# Surrogate-model predictions for real and hypothetical materials (not first-principles results)

crystal & theory & remark & result \\
\hline
SrSnO3/CaSnO3 on CaTiO3(001) & an ML model of a dielectric-dependent hybrid + SOC & this method failed a lab check & VBO (SrSnO$_{3}$ relative to CaSnO$_{3}$) 0.1 eV \\
junction between β-AlIn$_{x}$Ga$_{1-x}$O$_{3}$ (x = 0.5) and β-(Al$_{x}$Ga$_{1-x}$)$_{2}$O$_{3}$ (x = 0.375) (substrate: β-Al$_{0.5}$Ga$_{1.5}$O$_{3}$(−201)) & an ML model of a dielectric-dependent hybrid + SOC & this method failed a lab check & VBO (β-AlIn$_{0.5}$Ga$_{0.5}$O$_{3}$ relative to β-Al$_{0.75}$Ga$_{1.25}$O$_{3}$) 0.4 eV \\
junction between PbSnO$_{3}$ and KTa$_{x}$Nb$_{1-x}$O$_{3}$ (x = 0.75) (substrate: K$_{0.5}$Ag$_{0.5}$NbO$_{3}$(001)) & an ML model of a dielectric-dependent hybrid + SOC & this method failed a lab check & VBO (PbSnO$_{3}$ relative to KTa$_{0.75}$Nb$_{0.25}$O$_{3}$) 0.6 eV \\
junction between Ba$_{0.5}$Sr$_{0.5}$Hf$_{0.25}$Ge$_{0.75}$O$_{3}$ and Ba$_{x}$Sr$_{1-x}$TiO$_{3}$ (x = 0.5) (substrate: LaInO$_{3}$(001)) & an ML model of a dielectric-dependent hybrid + SOC & this method failed a lab check & VBO (Ba$_{0.5}$Sr$_{0.5}$Hf$_{0.25}$Ge$_{0.75}$O$_{3}$ relative to Ba$_{0.5}$Sr$_{0.5}$TiO$_{3}$) -0.2 eV \\
PbTiO3/Ca0.5Pb0.5Hf0.25Ge0.75O3 on NaSbO3(001) & an ML model of a dielectric-dependent hybrid + SOC & this method failed a lab check & VBO (PbTiO$_{3}$ relative to Ca$_{0.5}$Pb$_{0.5}$Hf$_{0.25}$Ge$_{0.75}$O$_{3}$) 0.2 eV \\
junction between BiInO$_{3}$ and Sr$_{x}$Ca$_{1-x}$HfO$_{3}$ (x = 0.5) (substrate: Ba$_{0.5}$Sr$_{0.5}$Zr$_{0.75}$Sn$_{0.25}$O$_{3}$(001)) & an ML model of a dielectric-dependent hybrid + SOC & this method failed a lab check & VBO (BiInO$_{3}$ relative to Sr$_{0.5}$Ca$_{0.5}$HfO$_{3}$) 1.1 eV \\
β-Al1.5Ga0.5O3/β-Al0.75In0.25GaO3 on β-In0.25Ga1.75O3(−201) & an ML model of a dielectric-dependent hybrid + SOC & this method failed a lab check & VBO (β-Al$_{1.5}$Ga$_{0.5}$O$_{3}$ relative to β-Al$_{0.75}$In$_{0.25}$GaO$_{3}$) -0.3 eV \\
BaTiO3/SrHf0.25Sn0.75O3 on YScO3(001) & an ML model of a dielectric-dependent hybrid + SOC & this method failed a lab check & VBO (BaTiO$_{3}$ relative to SrHf$_{0.25}$Sn$_{0.75}$O$_{3}$) 1.0 eV \\
YScO3/Ba0.5Sr0.5Sn0.25Ti0.75O3 on PbHf0.25Ti0.75O3(001) & an ML model of a dielectric-dependent hybrid + SOC & this method failed a lab check & VBO (YScO$_{3}$ relative to Ba$_{0.5}$Sr$_{0.5}$Sn$_{0.25}$Ti$_{0.75}$O$_{3}$) 0.0 eV \\
junction between Ba$_{x}$Sr$_{1-x}$HfO$_{3}$ (x = 0.5) and AgTaO$_{3}$ (substrate: KTaO$_{3}$(001)) & an ML model of a dielectric-dependent hybrid + SOC & this method failed a lab check & VBO (Ba$_{0.5}$Sr$_{0.5}$HfO$_{3}$ relative to AgTaO$_{3}$) -0.9 eV \\
AgNbO3/Ba0.5Sr0.5GeO3 on LaAl0.75Sc0.25O3(001) & an ML model of a dielectric-dependent hybrid + SOC & this method failed a lab check & VBO (AgNbO$_{3}$ relative to Ba$_{0.5}$Sr$_{0.5}$GeO$_{3}$) 0.7 eV \\
junction between KTa$_{x}$Nb$_{1-x}$O$_{3}$ (x = 0.25) and SrHfO$_{3}$ (substrate: CsSbO$_{3}$(001)) & an ML model of a dielectric-dependent hybrid + SOC & this method failed a lab check & VBO (KTa$_{0.25}$Nb$_{0.75}$O$_{3}$ relative to SrHfO$_{3}$) 0.4 eV \\
junction between β-(In$_{x}$Ga$_{1-x}$)$_{2}$O$_{3}$ (x = 0.25) and β-Ga$_{2}$O$_{3}$ (substrate: β-Ga$_{2}$O$_{3}$(−201)) & an ML model of a dielectric-dependent hybrid + SOC & this method failed a lab check & VBO (β-In$_{0.5}$Ga$_{1.5}$O$_{3}$ relative to β-Ga$_{2}$O$_{3}$) 0.3 eV \\
junction between NaNbO$_{3}$ and BaSn$_{x}$Ti$_{1-x}$O$_{3}$ (x = 0.25) (substrate: BaTiO$_{3}$(001)) & an ML model of a dielectric-dependent hybrid + SOC & this method failed a lab check & VBO (NaNbO$_{3}$ relative to BaSn$_{0.25}$Ti$_{0.75}$O$_{3}$) 0.1 eV \\
junction between β-Al$_{0.25}$In$_{0.5}$Ga$_{1.25}$O$_{3}$ and β-Al$_{x}$In$_{1-x}$GaO$_{3}$ (x = 0.75) (substrate: β-In$_{0.25}$Ga$_{1.75}$O$_{3}$(001)) & an ML model of a dielectric-dependent hybrid + SOC & this method failed a lab check & VBO (β-Al$_{0.25}$In$_{0.5}$Ga$_{1.25}$O$_{3}$ relative to β-Al$_{0.75}$In$_{0.25}$GaO$_{3}$) 0.1 eV \\
junction between β-Al$_{0.25}$In$_{0.5}$Ga$_{1.25}$O$_{3}$ and β-(Al$_{x}$Ga$_{1-x}$)$_{2}$O$_{3}$ (x = 0.125) (substrate: β-Al$_{0.5}$Ga$_{1.5}$O$_{3}$(−201)) & an ML model of a dielectric-dependent hybrid + SOC & this method failed a lab check & VBO (β-Al$_{0.25}$In$_{0.5}$Ga$_{1.25}$O$_{3}$ relative to β-Al$_{0.25}$Ga$_{1.75}$O$_{3}$) 0.4 eV \\
junction between β-(Al$_{x}$Ga$_{1-x}$)$_{2}$O$_{3}$ (x = 0.75) and β-AlGaO$_{3}$ (substrate: β-Al$_{0.5}$Ga$_{1.5}$O$_{3}$(001)) & an ML model of a dielectric-dependent hybrid + SOC & this method failed a lab check & VBO (β-Al$_{1.5}$Ga$_{0.5}$O$_{3}$ relative to β-AlGaO$_{3}$) -0.2 eV \\
SrZrO3/Ba0.5Pb0.5Zr0.75Hf0.25O3 on PbZrO3(001) & an ML model of a dielectric-dependent hybrid + SOC & this method failed a lab check & VBO (SrZrO$_{3}$ relative to Ba$_{0.5}$Pb$_{0.5}$Zr$_{0.75}$Hf$_{0.25}$O$_{3}$) -0.9 eV \\
junction between Sr$_{0.5}$Pb$_{0.5}$Zr$_{0.25}$Ti$_{0.75}$O$_{3}$ and LaAl$_{x}$Sc$_{1-x}$O$_{3}$ (x = 0.5) (substrate: NaSbO$_{3}$(001)) & an ML model of a dielectric-dependent hybrid + SOC & this method failed a lab check & VBO (Sr$_{0.5}$Pb$_{0.5}$Zr$_{0.25}$Ti$_{0.75}$O$_{3}$ relative to LaAl$_{0.5}$Sc$_{0.5}$O$_{3}$) 1.2 eV \\
junction between β-(Al$_{x}$Ga$_{1-x}$)$_{2}$O$_{3}$ (x = 0.625) and β-(Al$_{x}$Ga$_{1-x}$)$_{2}$O$_{3}$ (x = 0.75) (substrate: β-Al$_{0.75}$Ga$_{1.25}$O$_{3}$(−201)) & an ML model of a dielectric-dependent hybrid + SOC & this method failed a lab check & VBO (β-Al$_{1.25}$Ga$_{0.75}$O$_{3}$ relative to β-Al$_{1.5}$Ga$_{0.5}$O$_{3}$) 0.1 eV \\
β-Al1.5In0.25Ga0.25O3/β-Al1.25Ga0.75O3 on β-Al0.5Ga1.5O3(001) & an ML model of a dielectric-dependent hybrid + SOC & this method failed a lab check & VBO (β-Al$_{1.5}$In$_{0.25}$Ga$_{0.25}$O$_{3}$ relative to β-Al$_{1.25}$Ga$_{0.75}$O$_{3}$) -0.1 eV \\
junction between PbSnO$_{3}$ and Ca$_{x}$Pb$_{1-x}$HfO$_{3}$ (x = 0.5) (substrate: LaInO$_{3}$(001)) & an ML model of a dielectric-dependent hybrid + SOC & this method failed a lab check & VBO (PbSnO$_{3}$ relative to Ca$_{0.5}$Pb$_{0.5}$HfO$_{3}$) -0.5 eV \\
junction between β-(In$_{x}$Ga$_{1-x}$)$_{2}$O$_{3}$ (x = 0.125) and β-AlGaO$_{3}$ (substrate: β-Al$_{0.75}$Ga$_{1.25}$O$_{3}$(010)) & an ML model of a dielectric-dependent hybrid + SOC & this method failed a lab check & VBO (β-In$_{0.25}$Ga$_{1.75}$O$_{3}$ relative to β-AlGaO$_{3}$) 0.0 eV \\
junction between NaSbO$_{3}$ and LaScO$_{3}$ (substrate: Ba$_{0.5}$Ca$_{0.5}$HfO$_{3}$(001)) & an ML model of a dielectric-dependent hybrid + SOC & this method failed a lab check & VBO (NaSbO$_{3}$ relative to LaScO$_{3}$) -0.4 eV \\